Machine-learning estimates, not calculations

## MAX-phase Zr2InN (0001) covered by hexagonal titanium diboride (10-11)
surrogate r²SCAN+rVV10 results
work of separation: 4.53 J/m²

## P6222 TaGe2(10-10) on P213 RuSi(100)
surrogate r²SCAN+rVV10 results
remark: this method failed a lab check: work of separation
work of separation: 3.36 J/m²

## tantalum nitride (10-10) [P-6m2] covered by B2 VTc (111)
surrogate r²SCAN+rVV10 results
work of separation: 3.21 J/m²

## rhombohedral KPrS2 (10-14) covered by hexagonal Hf5Al3N (10-11)
surrogate r²SCAN+rVV10 results
remark: this method failed a lab check: work of separation
work of separation: 1.3 J/m²

## MoSi2-type TaNi2 (112) covered by trigonal discandium carbide (01-11)
surrogate r²SCAN+rVV10 results
work of separation: 3.59 J/m²

## tetragonal copper zinc germanium selenide (001) covered by rock-salt mercury polonide (100)
surrogate r²SCAN+rVV10 results
remark: this method failed a lab check: work of separation
work of separation: 0.6 J/m²

## cubic LaRu2 (100) covered by cubic scandium monosulfide (100)
surrogate r²SCAN+rVV10 results
work of separation: 2.02 J/m²

## chalcopyrite silver aluminum telluride (110) covered by rhombohedral RbLuS2 (10-14)
surrogate r²SCAN+rVV10 results
work of separation: 0.46 J/m²